Estimates, from a fitted model

For each compound: ML-estimated volume per atom [Å^3]; ML-estimated point of fusion [K]; ML-estimated enthalpy of formation [eV atom⁻¹]
AlGaF5: 12.36 877 -3.33
K2VOF5: 15.34 699 -2.92
CoH4Hf6Br2O2: 14.09 1588 -1.33
Sc5Bi4O: 23.3 1895 -1.28
orthorhombic CdAsH5NO4F [No. 62]: 10.30 678 -1.10
Rb3MnPCO7: 15.84 1110 -2.27
HoAsAu2: 20.0 1444 -0.77
Cs2FeI6: 42.0 734 -0.98